ScNi2B2Se in I4/mmm, B and Ni on each other's sites, charge: 0
functional: ML-r²SCAN
energy to exchange two nearby atoms: 2.30 eV

HfRhPdGa in Pmmm, (Pd_Rh + Rh_Pd) defect complex, charge: 0
functional: ML-r²SCAN
energy to exchange two nearby atoms: -0.07 eV

Sr7Zr(BO3)6 in R-3, (Sr_Zr + Zr_Sr) defect complex, charge: 0
functional: ML-r²SCAN
energy to exchange two nearby atoms: 1.41 eV

Sc2W2O9 in P41212, (Sc_W + W_Sc) defect complex, charge: 0
functional: ML-r²SCAN
energy to exchange two nearby atoms: 1.96 eV

Sr2AgGe3 in Fmmm, Ag and Ge on each other's sites, charge: 0
functional: ML-r²SCAN
energy to exchange two nearby atoms: 0.81 eV

ScTaO4 in P2/c, (Ta_Sc + Sc_Ta) defect complex, charge: 0
functional: ML-r²SCAN
energy to exchange two nearby atoms: 1.16 eV

MnPdP in P-62m, (Mn_Pd + Pd_Mn) defect complex, charge: 0
functional: ML-r²SCAN
energy to exchange two nearby atoms: 0.50 eV

Sc3B6Ir5Os15 in I4/mmm, (Ir_Sc + Sc_Ir) defect complex, charge: 0
functional: ML-r²SCAN
energy to exchange two nearby atoms: 1.97 eV

RuIr2 in Fddd, (Ir_Ru + Ru_Ir) defect complex, charge: 0
functional: ML-r²SCAN
energy to exchange two nearby atoms: 0.12 eV

Rh2FeSi in Fm-3m, Rh and Fe on each other's sites, charge: 0
functional: ML-r²SCAN
energy to exchange two nearby atoms: 0.45 eV

Pd5Ge3 in I-43m, Ge and Pd on each other's sites, charge: 0
functional: ML-r²SCAN
energy to exchange two nearby atoms: 1.69 eV

Pt4Ge8P in P4mm, (Ge_Pt + Pt_Ge) defect complex, charge: 0
functional: ML-r²SCAN
energy to exchange two nearby atoms: 1.31 eV